Properties predicted by machine learning for possibly hypothetical materials (not first-principles results):

Crystal & Symmetry & Case & Theory & Result \\
\hline
Ga4GeC4 & P63mc & - & ML-r2SCAN, quasi-harmonic to first order & mean linear thermal expansion coefficient at 300 K from r2SCAN 5.7 ppm/K \\
Zn2ZrPd & F-43m, #216 & - & ML-r2SCAN & heat of formation -0.44 eV atom⁻¹ \\
RbY(NH2)4 & C2/c, #15 & - & ML-r2SCAN & predicted band gap 3.22 eV \\
Y2S3 (yttrium sulfide) & Fddd, #70 & (102) face, from the bulk band edges & ML-r2SCAN & E_vac − E_VBM 5.83 eV \\